According to ML-DFT (r2SCAN), hexagonal Ag3Fe2Zr3 [P-62m, no. 189] has a ΔEf of -0.03 eV/atom.

According to ML-r²SCAN+rVV10, amorphous Ga39Mg20Se41 (remark: a learned potential made the glass) has a formation energy of -0.72 eV/atom.

According to ML-hybrid DFT (HSE06), amorphous Si53Ti19La15Y13 oxynitride with 6% N (remark: a learned potential made the glass) has a predicted Eg (with band tails) of 4.20 eV.

At the ML-DFT (r2SCAN) level, Hf2Pt3C5 [Ibam] shows a plasma frequency of 2.56 eV.

According to ML-r²SCAN+rVV10, amorphous Hf73Si22Al5 oxide (remark: a learned potential made the glass) has a mass density ρm of 7.59 g/cc.

At the ML-r²SCAN+rVV10 with HSE06 band edges level, a hexagonal PtSn(10-10) contact to loellingite FeAs2(010) (remark: this method failed a lab check) shows an n-type SBH of 0.46 eV.

According to ML-r²SCAN with HSE06 band edges, Er5Si3 on Si(110), with segregated As (remark: this method failed a lab check; 4f levels left out) has an n-type SBH of 0.31 eV.

At the ML-r²SCAN with HSE06's shift level, amorphous Al54Ga25Zr21 oxide (remark: a learned potential made the glass; this method failed a lab check) shows a predicted optical band gap (Tauc) of 5.28 eV.

According to ML-r²SCAN+U, monoclinic V2MnO6 [C2/m, no. 12] (remark: without LO-TO splitting) has an ω_max(Γ) of 885 cm^-1.

At the ML-DFT (r2SCAN) level, monoclinic TiBe4N4(0 1 0) [C2/c, no. 15] shows a surface energy γ of 1.52 J/m^2.

According to ML-DFT (r2SCAN), orthorhombic Ga2Ti5Te2 [Cmce, no. 64] has a predicted band gap Eg of 0.00 eV.

At the ML-r²SCAN with HSE06 band edges level, the V3Ge/4H-SiC(000-1) contact (remark: this method failed a lab check) shows an n-type SBH of 1.33 eV.

According to ML-hybrid DFT (HSE06), trigonal AlLuCu2O4(11-20) [P-3m1, no. 164] (from the bulk band edges) has a valence band maximum below the vacuum level of 4.89 eV.

At the ML-r²SCAN+rVV10 level, Fd-3m ZrMo2(100) on F-43m GaP(110) (remark: this method failed a lab check) shows an interfacial work of separation of 3.31 J/m^2.

According to ML-r²SCAN+rVV10 with HSE06 band edges, Fm-3m PbTe(111) on Fm-3m PbTe(100) has a VBO (film relative to the substrate) of 0.27 eV.

According to ML-hybrid DFT (HSE06), a Si-for-As substitution (Si_As) in monoclinic IrRhHf2As2 [Pm, no. 6] (remark: further charges may be stable) has an ε(-1/0) − Ev of 0.01 eV.

At the ML-r²SCAN+rVV10 level, tetragonal HfMg2Se4 [P4122, no. 91] shows a ΔEf of -1.48 eV/atom.

At the ML-r²SCAN+rVV10 level, monoclinic Co2NiSe6 [C2/m, no. 12] shows a plasma frequency of 2.97 eV.

At the ML-HSE06 with spin–orbit coupling level, the In0.75Ga0.25As0.4375P0.5625–InxGa1−xP (x = 0.75) heterointerface, strained to InP (110) (remark: this method failed a lab check) shows a VBO (In0.75Ga0.25As0.4375P0.5625 relative to In0.75Ga0.25P) of 0.16 eV.

According to ML-DFT (r2SCAN), a crystalline Ta3W gate on HfSiO4 (remark: a learned potential made the glass; this method failed a lab check) has an effective work function of 4.17 eV.

According to ML-r²SCAN with HSE06 band edges, a Mo-for-Re substitution (Mo_Re) in orthorhombic GeRe2O6 [Pbcn, no. 60] (remark: further charges may be stable) has an ε(0/+1) − Ev of 0.58 eV.

According to ML-DFT (r2SCAN), tetragonal HoPSb2 [P4/nmm, no. 129] has an electron-phonon resistivity at 300 K of 22.8 μΩ cm.

At the ML-hybrid DFT (HSE06) level, tetragonal AgLu2NaTe4 [P-4, no. 81] shows a predicted band gap Eg of 1.62 eV.

At the ML-DFT (r2SCAN) level, the (11-20) surface of Ti3Cu2W9 [P-3m1] shows a surface energy γ of 2.92 J/m^2.